Rough figures, taken from calculations and perturbed at random.

We report the approximate r2SCAN+rVV10 with HSE06 band edges valence band offset E_v(bottom layer) − E_v(top layer) for a GeBi₂Te₄/PtSe₂ van der Waals heterostructure (remark: this method failed a lab check: barrier for holes) as about -0.75 eV.
The approximate r2SCAN+rVV10 with HSE06 band edges valence band offset E_v(bottom layer) − E_v(top layer) for a CdBr₂/MoTeS van der Waals heterostructure (remark: this method failed a lab check: barrier for holes) is 1.79 eV.
For the valence band offset E_v(bottom layer) − E_v(top layer) for LaOCl on WS2 (remark: this method failed a lab check: barrier for holes), the approximate r2SCAN+rVV10 with HSE06 band edges value is about 2.08 eV.
Here the valence band offset E_v(bottom layer) − E_v(top layer) for a MoTe₂/SnSe₂ van der Waals heterostructure (remark: unreliable, as it has next to no gap; this method failed a lab check: barrier for holes) is given by approximate r2SCAN+rVV10 with HSE06 band edges as -1.4 eV.
